Estimates for ideal, clean interfaces

Calculations on the hexagonal Ti (10-10)/fcc Cu (100) interface with estimated r2SCAN+rVV10 yield a work of interfacial separation of 4.06 J m⁻².